Q: What does ML-r2SCAN+rVV10 with HSE06 band edges give for the AlN(10-10) [P6_3mc]/Ca2SnO4(010) [Pbam] heterojunction?
A: The valence-band offset (AlN minus Ca2SnO4) is 1.01 eV.

Task: estimate the ML-r2SCAN+rVV10 with HSE06 band edges result for the MgCN2(01-12) [R-3m]/GaAs(111)B [F-43m] heterojunction.
Answer: valence-band offset (MgCN2 minus GaAs) -2.37 eV

Task: estimate the ML-r2SCAN+rVV10 result for triclinic B2 F6 H20 Mn1 N12 P18 Sb1 (space group #2).
Answer: electron effective mass m* 7.7 m_0

Q: What does ML-r2SCAN meta-GGA give for amorphous SiO2/HfO2 with a mixed-oxide dipole layer (75% B, 25% Ti) (remark: a learned potential made the glass; this method failed a lab check; the HfO2 is largely crystalline)?
A: The change in threshold voltage is -0.097 V.

Q: What does an ML model of a dielectric-dependent hybrid with spin–orbit coupling give for the BaSn0.5Zr0.5O3/BaZrO3 interface on NaSbO3(001) (remark: this method failed a lab check)?
A: The conduction-band offset (BaZrO3 minus BaZr0.5Sn0.5O3) is -1.38 eV.

Q: What does ML-r2SCAN+rVV10 give for monoclinic K2 S4 Sr1 Th1 (space group #10) (remark: without LO-TO splitting)?
A: The ω_max(Γ) is 285 cm^-1.

Q: What does ML-r2SCAN meta-GGA give for Cd8Be3O11 (space group Cc)?
A: The B_0 is 124 GPa.

Task: estimate the ML model of a dielectric-dependent hybrid with spin–orbit coupling result for the β-Ga1.25Al0.75O3/β-In0.5Al0.5GaO3 interface on β-AlGaO3(−201) (remark: this method failed a lab check).
Answer: conduction-band offset (β-Al0.5In0.5GaO3 minus β-Al0.75Ga1.25O3) -0.63 eV